Machine-learning estimates, not calculations

| Crystal | Functional | Remark | W_sep [J m⁻²] |
|---|---|---|---|
| Na(110) (Im-3m)/NdSe(100) (Fm-3m) interface | ML-estimated r2SCAN+rVV10 | - | 0.5 |
| Cs2ZrCl6(110) (Fm-3m)/Lu2WO6(001) (P2/c) interface | ML-estimated r2SCAN+rVV10 | - | 0.6 |
| WSi2(001) (I4/mmm)/TaN(10-10) (P-6m2) interface | ML-estimated r2SCAN+rVV10 | - | 2.09 |
| IrSi(101) (Pnma)/Xe(111) (Fm-3m) interface | ML-estimated r2SCAN+rVV10 | this method failed a lab check: work of separation | 0.26 |
| Fd-3m HfMo2(100) on Pm-3m Fe4N(100) | ML-estimated r2SCAN+rVV10 | - | 4.98 |
| CuZn(110) on a Sr-terminated SrSnO3(010) substrate | ML-estimated r2SCAN+rVV10 | this method failed a lab check: a work of adhesion's change between two substrates | 0.8 |
| TaO2(110) (P42/mnm)/FeNi(100) (P4/mmm) interface | ML-estimated r2SCAN+rVV10 | - | 1.84 |
| LiCoO2(10-14) (R-3m)/LaAlO3(110) (Pm-3m) interface | ML-estimated r2SCAN+rVV10 | - | 1.09 |
| Cu(100) (Fm-3m)/NbN(10-12) (P-6m2) interface | ML-estimated r2SCAN+rVV10 | - | 3.36 |
| R-3c Ti2O3(0001) on R-3m PtCoO2(0001) | ML-estimated r2SCAN+rVV10 | - | 5.16 |
| Si2CN4(100) (Aea2)/Sr3GeO(010) (Pnma) interface | ML-estimated r2SCAN+rVV10 | - | 1.66 |
| WB(001) (I41/amd)/Pr(0001) (P63/mmc) interface | ML-estimated r2SCAN+rVV10 | - | 3.25 |
| Hf(0001) (P63/mmc)/AgIn5Se8(001) (P-42m) interface | ML-estimated r2SCAN+rVV10 | this method failed a lab check: work of separation | 2.74 |
| GdTaO4(11-1) (P2/c)/SrNb2O6(011) (P21/c) interface | ML-estimated r2SCAN+rVV10 | - | 0.94 |
| LaH2(110) (Fm-3m)/CuInS2(110) (I-42d) interface | ML-estimated r2SCAN+rVV10 | this method failed a lab check: work of separation | 1.87 |
| P63/mmc Os(10-10) on I4/mmm TiAl3(101) | ML-estimated r2SCAN+rVV10 | - | 4.87 |
| Li(100) (Im-3m)/ZrO2(110) (Pca21) interface | ML-estimated r2SCAN+rVV10 | this method failed a lab check: work of separation | 1.61 |
| R-3m RbTmS2(10-11) on P42/mnm CoF2(100) | ML-estimated r2SCAN+rVV10 | - | 0.67 |
| Mg(0001) (P63/mmc)/YPd3(110) (Pm-3m) interface | ML-estimated r2SCAN+rVV10 | - | 2.95 |
| LiGa(111) (Fd-3m)/Sb2Te2Se(0001) (R-3m) interface | ML-estimated r2SCAN+rVV10 | this method failed a lab check: work of separation | 0.54 |
| TbHg(110) (Pm-3m)/Ni2Ge(001) (Pnma) interface | ML-estimated r2SCAN+rVV10 | - | 3.49 |
| Cmcm BaPd(010) on Pm-3m HfRu(110) | ML-estimated r2SCAN+rVV10 | - | 1.94 |
| Nb3Al2C(100) (P4132)/Rb2SnCl6(100) (Fm-3m) interface | ML-estimated r2SCAN+rVV10 | this method failed a lab check: work of separation | 0.7 |
| Pm-3m Ni3Ge(110) on P63/mmc Ti(10-10) | ML-estimated r2SCAN+rVV10 | - | 5.12 |